Values estimated by a neural network for materials that may not exist (not simulated directly).

[ML-DFT-r2SCAN] platinum germanide (PtGe₂) [#58], neutral germanium monovacancy, Ge-rich: formation energy E_f = 1.54 eV